Machine-learning estimates for materials that may not exist (not calculations):

ML-r²SCAN+rVV10 run on ZrC (100) grown on PtGe (001) (remark: this method failed a lab check) finished: work of separation = 1.95 J/m²
ML-r²SCAN+rVV10 run on RbGdYAgTe4 [P1] finished: shear modulus μ = 17.8 GPa
ML-DFT (r2SCAN) run on HfW2/GaN (000-1) interface finished: interface energy = -0.71 J/m²
ML-DFT (r2SCAN) run on ordered Ba1.5Sr1.5PO4F3 [No. 7] finished: low-frequency dielectric constant = 10.7
ML-DFT (r2SCAN) run on LuCd3Ga3SiO11 [P42/mcm] finished: average LTC at room temperature excluding isotope scattering, from r2SCAN Boltzmann transport calculations = 3.11 W m⁻¹ K⁻¹
ML-r²SCAN on a learned potential's paths run on BaHf2O5 [No. 12], vacancy-mediated barium self-diffusion, ion charge: 2, path: the easiest finished: migration energy = 2.33 eV
ML-r²SCAN with HSE06's shift run on amorphous Si88Ge12 oxide (remark: a learned potential made the glass; this method failed a lab check) finished: predicted Tauc optical gap = 6.48 eV
ML-r²SCAN+rVV10 run on Ag (001)/BaF2 (110) stack (remark: this method failed a lab check) finished: work of separation = 0.37 J/m²
ML-r²SCAN+rVV10 with HSE06 band edges run on Nb3Al2C (110)/BiTaO4 (010) contact (remark: this method failed a lab check) finished: Schottky barrier height for electrons = 1.04 eV
ML-r²SCAN+rVV10 with HSE06 band edges run on AlInAs2 (100) [zincblende (110)]/Ba2SnO4 (001) heterostructure finished: ΔE_v (film relative to the substrate) = 2.16 eV
ML-r²SCAN+rVV10 run on Ba2H14Pt7Br2O23 [No. 156] finished: effective hole mass = 7.4 m₀
ML-DFT (r2SCAN) run on TcGaGe [No. 139] finished: bulk resistivity at room temperature = 34.5 μΩ·cm